LiGa2CoCuPtO8 (P-1, #2) by ML-DFT-HSE06 => predicted electronic band gap 3.00 eV
Tl2ScSb4O12Cl (P-1, #2) by ML-DFT-HSE06 => predicted electronic band gap 2.77 eV
BaTl(BO3)F2 (P6_3/m, #176) by ML-DFT-HSE06 => predicted electronic band gap 3.93 eV
Ba3Ho2F12 (P4/mbm, #127) by ML-DFT-HSE06 (remark: 4f levels left out) => predicted electronic band gap 8.97 eV
Ba5Cl2O12 (Pn-3, #201) by ML-DFT-HSE06 => predicted electronic band gap 4.57 eV
Cs2Pt(CN)4 (I4/mcm) by ML-DFT-HSE06 => predicted electronic band gap 2.99 eV
CaBeAlCN (P3m1, #156) by ML-DD-r²SCANH => predicted electronic band gap 2.10 eV
Cu2InGaSe4 (I-42m) by ML-DFT-HSE06 => predicted electronic band gap 0.83 eV
Cs2NaPO4 (F-43m) by ML-DFT-HSE06 => predicted electronic band gap 5.85 eV
YSO (C2/c, #15) by ML-evGW0 => predicted electronic band gap 7.79 eV
C2H3CuN4 (P2_1/c, #14) by ML-DD-r²SCANH with spin-orbit coupling => predicted electronic band gap 4.93 eV
ZnZrN2 (P3m1, #156) by ML-DFT-HSE06 => predicted electronic band gap 3.27 eV
NaSr4B3N6 (Im-3m, #229) by ML-DD-r²SCANH => predicted electronic band gap 4.24 eV
GePbSe4 (P6_3, #173) by ML-GW (G₀W₀@r²SCAN) => predicted electronic band gap 1.66 eV
Rb2Al2GeSeO9 (P2_1/m, #11) by ML-DFT-HSE06 => predicted electronic band gap 4.54 eV
NaBa4F10 (C2/m, #12) by ML-DFT-HSE06 => predicted electronic band gap 1.08 eV